Machine-learning estimates, not calculations

Compound, Theory, Remark, Result
cubic La(110)/Li3Sb(110) interface, estimated r2SCAN+rVV10, this method failed a lab check: work of separation, work of interfacial separation 1.11 J m⁻²
Rb2S(110)/GdAlO3(001) interface, estimated r2SCAN+rVV10, -, work of interfacial separation 0.76 J m⁻²
Pm-3m MgAg(100) on I4/mcm Hf2Si(001), estimated r2SCAN+rVV10, -, work of interfacial separation 2.99 J m⁻²
film of Ba(110) on TaN-terminated Ta2N(−12−11) (ε-Fe2N type), estimated r2SCAN+rVV10, "this method has passed no lab check, and failed one on pairs that react", work of separation (WoS) 1.69 J m⁻²
film of Cu3Au(111) on GaPO4(01−12) (berlinite type), estimated r2SCAN+rVV10, this method failed a lab check: a work of adhesion's change between two substrates, work of separation (WoS) 0.98 J m⁻²
Nb3Te4(10-10)/SiB3(010) interface, estimated r2SCAN+rVV10, this method failed a lab check: work of separation, work of interfacial separation 1.6 J m⁻²
ZrB2(11-20)/NiB(110) interface, estimated r2SCAN+rVV10, -, work of interfacial separation 4.12 J m⁻²
Pm-3n V3Si(100) on Pm-3m MgPd(110), estimated r2SCAN+rVV10, -, work of interfacial separation 3.01 J m⁻²
P4/nmm BaHCl(001) on F-43m GaSb(110), estimated r2SCAN+rVV10, -, work of interfacial separation 0.21 J m⁻²
film of Cu(001) on Si-terminated Ti3SiC2(0001) (312 MAX type), estimated r2SCAN+rVV10, "this method has passed no lab check, and failed one on pairs that react", work of separation (WoS) 3.35 J m⁻²
P-421m BaTe3(100) on F-43m InP(110), estimated r2SCAN+rVV10, -, work of interfacial separation 0.44 J m⁻²
Ir(001) on Ru-ended RuSi(111) (caesium chloride structure), estimated r2SCAN+rVV10, "this method has passed no lab check, and failed one on pairs that react", work of separation (WoS) 4.42 J m⁻²
Co2FeAl(110)/Pt3Ge(101) interface, estimated r2SCAN+rVV10, -, work of interfacial separation 3.68 J m⁻²
TaN(11-20) [P-62m]/Mg(0001) interface, estimated r2SCAN+rVV10, -, work of interfacial separation 2.38 J m⁻²
Be(0001)/BaHCl(001) interface, estimated r2SCAN+rVV10, this method failed a lab check: work of separation, work of interfacial separation 0.42 J m⁻²
F-43m NiMnSb(111) on P2/c YTaO4(010), estimated r2SCAN+rVV10, this method failed a lab check: work of separation, work of interfacial separation 1.36 J m⁻²
Cu3Sn(021)/RuO2(101) interface, estimated r2SCAN+rVV10, -, work of interfacial separation 1.45 J m⁻²
TiAl(001)/InSe(0001) [P63/mmc] interface, estimated r2SCAN+rVV10, this method failed a lab check: work of separation, work of interfacial separation 2.71 J m⁻²
Pnnm OsSb2(110) on P63/mmc InGaO3(0001), estimated r2SCAN+rVV10, -, work of interfacial separation 1.01 J m⁻²
Nb2GaC(0001)/WO3(001) interface, estimated r2SCAN+rVV10, this method failed a lab check: work of separation, work of interfacial separation 2.93 J m⁻²
Fm-3m Cu(110) on Pm-3m YPd3(110), estimated r2SCAN+rVV10, -, work of interfacial separation 3.27 J m⁻²
Pt(100)/Ru4Si3(001) interface, estimated r2SCAN+rVV10, -, work of interfacial separation 4.38 J m⁻²
MgGeN2(100)/Sr2Si(100) interface, estimated r2SCAN+rVV10, -, work of interfacial separation 1.58 J m⁻²
trigonal SiO2(10-11)/Li2CN2(101) interface, estimated r2SCAN+rVV10, -, work of interfacial separation 2.04 J m⁻²
Ti6Ge5(010)/KCl(110) interface, estimated r2SCAN+rVV10, this method failed a lab check: work of separation, work of interfacial separation 0.59 J m⁻²
film of La(111) on LaPO4(010) (monazite type), estimated r2SCAN+rVV10, this method failed a lab check: a work of adhesion's change between two substrates, work of separation (WoS) 0.96 J m⁻²
1T'-MoTe2(001)/δ-NbN(100) interface, estimated r2SCAN+rVV10, -, work of interfacial separation 1.1 J m⁻²
Pd7Se4(010)/ThN(100) interface, estimated r2SCAN+rVV10, -, work of interfacial separation 2.82 J m⁻²
Au(100)/PdAs2(100) interface, estimated r2SCAN+rVV10, -, work of interfacial separation 2.02 J m⁻²
Tb(0001)/Co2B(110) interface, estimated r2SCAN+rVV10, -, work of interfacial separation 4.38 J m⁻²
LuIr2(111)/RbAlF4(100) interface, estimated r2SCAN+rVV10, this method failed a lab check: work of separation, work of interfacial separation 0.94 J m⁻²
Fm-3m HfN(100) on Fm-3m ThN(100), estimated r2SCAN+rVV10, -, work of interfacial separation 1.54 J m⁻²